Neural-network predictions for real and hypothetical materials (not first-principles results).

amorphous Al71Zr19Sr5Si5 oxynitride with 8% N | ML-r²SCAN+rVV10 (remark: a learned potential made the glass) | energy of formation ΔE_f -3.13 eV/atom
glassy germanium-tellurium-selenium (28 at.% Ge, 44 at.% Te and 28 at.% Se) | ML-r²SCAN+rVV10 (remark: a learned potential made the glass) | energy of formation ΔE_f -0.04 eV/atom
amorphous W57Pd39Al4 | ML-r²SCAN (remark: a learned potential made the glass) | energy of formation ΔE_f 0.26 eV/atom
glassy Sr13.6Hf12.9Si11.4O62.1 | ML-r²SCAN+rVV10 (remark: a learned potential made the glass) | energy of formation ΔE_f -3.40 eV/atom
glassy indium-tin-silicon-tellurium (8 at.% In, 7 at.% Sn, 57 at.% Si and 28 at.% Te) | ML-r²SCAN+rVV10 (remark: a learned potential made the glass) | energy of formation ΔE_f 0.06 eV/atom
glassy silicon-antimony-selenium (14 at.% Si, 7 at.% Sb and 79 at.% Se) | ML-r²SCAN+rVV10 (remark: a learned potential made the glass) | energy of formation ΔE_f -0.16 eV/atom
amorphous Al77N23 at 2.403 g/cm³ | ML-r²SCAN+rVV10 (remark: a learned potential made the glass) | energy of formation ΔE_f -0.41 eV/atom
amorphous In68Mg16Sb8Sn8 oxide | ML-r²SCAN+rVV10 (remark: a learned potential made the glass) | energy of formation ΔE_f -1.91 eV/atom
glassy zirconium-antimony-tellurium-sulfur (12 at.% Zr, 3 at.% Sb, 51 at.% Te and 34 at.% S) | ML-r²SCAN+rVV10 (remark: a learned potential made the glass) | energy of formation ΔE_f -0.28 eV/atom
glassy Mg27.2Ga23.2O24.8N24.8 | ML-r²SCAN+rVV10 (remark: a learned potential made the glass) | energy of formation ΔE_f -1.57 eV/atom
amorphous Si72B18Se10 | ML-r²SCAN (remark: a learned potential made the glass) | energy of formation ΔE_f 0.16 eV/atom
glassy indium-selenium (21 at.% In and 79 at.% Se) | ML-r²SCAN+rVV10 (remark: a learned potential made the glass) | energy of formation ΔE_f -0.24 eV/atom
amorphous Ti42La30B28 oxynitride with 27% N | ML-r²SCAN+rVV10 (remark: a learned potential made the glass) | energy of formation ΔE_f -2.79 eV/atom
amorphous nickel-hafnium-phosphorus (85 at.% Ni, 3 at.% Hf and 12 at.% P) | ML-r²SCAN (remark: a learned potential made the glass) | energy of formation ΔE_f -0.14 eV/atom
amorphous Nb25S50Te25 | ML-r²SCAN+rVV10 (remark: a learned potential made the glass) | energy of formation ΔE_f -0.54 eV/atom
glassy Ge18.2Sn6.2Zn6.2Ga5.8O63.6 | ML-r²SCAN+rVV10 (remark: a learned potential made the glass) | energy of formation ΔE_f -1.74 eV/atom
amorphous Zr51Al44Hf5 oxide | ML-r²SCAN+rVV10 (remark: a learned potential made the glass) | energy of formation ΔE_f -3.49 eV/atom
glassy B21.4Hf15.5O63.1 | ML-r²SCAN+rVV10 (remark: a learned potential made the glass) | energy of formation ΔE_f -3.08 eV/atom
glassy Zr33.2Lu3.3O47.6N15.9 | ML-r²SCAN+rVV10 (remark: a learned potential made the glass) | energy of formation ΔE_f -3.15 eV/atom
glassy Na44.5Bi13.3O42.2 | ML-r²SCAN+rVV10 (remark: a learned potential made the glass) | energy of formation ΔE_f -1.55 eV/atom
glassy Si28.4Mg16O21.1N34.5 | ML-r²SCAN+rVV10 (remark: a learned potential made the glass) | energy of formation ΔE_f -1.80 eV/atom
amorphous Si57Zr33Al10 oxide | ML-r²SCAN+rVV10 (remark: a learned potential made the glass) | energy of formation ΔE_f -3.18 eV/atom
amorphous W75N15Co10 | ML-r²SCAN (remark: a learned potential made the glass) | energy of formation ΔE_f 0.23 eV/atom
amorphous iron-nickel-boron-phosphorus (64 at.% Fe, 22 at.% Ni, 8 at.% B and 6 at.% P) | ML-r²SCAN (remark: a learned potential made the glass) | energy of formation ΔE_f -0.01 eV/atom
glassy magnesium-gallium-tellurium (9 at.% Mg, 5 at.% Ga and 86 at.% Te) | ML-r²SCAN+rVV10 (remark: a learned potential made the glass) | energy of formation ΔE_f -0.05 eV/atom
amorphous C31Si59H10 at 2.221 g/cm³ | ML-r²SCAN+rVV10 (remark: a learned potential made the glass) | energy of formation ΔE_f 0.27 eV/atom
amorphous B39Te26Zr21Si14 oxide | ML-r²SCAN+rVV10 (remark: a learned potential made the glass) | energy of formation ΔE_f -2.41 eV/atom
amorphous Si51Al42Co7 oxide | ML-r²SCAN+rVV10 (remark: a learned potential made the glass) | energy of formation ΔE_f -2.98 eV/atom
amorphous Si61Al20Ca19 oxynitride with 23% N | ML-r²SCAN+rVV10 (remark: a learned potential made the glass) | energy of formation ΔE_f -2.64 eV/atom
amorphous Ba74Ca26 oxide | ML-r²SCAN+rVV10 (remark: a learned potential made the glass) | energy of formation ΔE_f -2.77 eV/atom
glassy Si20.7Ge6.2Nb5.5O67.6 | ML-r²SCAN+rVV10 (remark: a learned potential made the glass) | energy of formation ΔE_f -2.71 eV/atom
amorphous Ti oxynitride with 79% N | ML-r²SCAN+rVV10 (remark: a learned potential made the glass) | energy of formation ΔE_f -1.95 eV/atom